A fitted model's guesses for real and hypothetical materials (not first-principles results).

ML-DFT (r2SCAN) predicts that an amorphous SiO₂–HfO₂ dielectric stack incorporating a layer of Cs–Ti–O with cation fractions of 50% Cs and 50% Ti (remark: a learned potential made the glass; this method failed a lab check; the HfO2 is largely crystalline) has a ΔVth of -1.132 V.
ML-r²SCAN+U and HSE06 predicts that Ag₄WO₅ [I4̄] has an ε∞ of 4.27.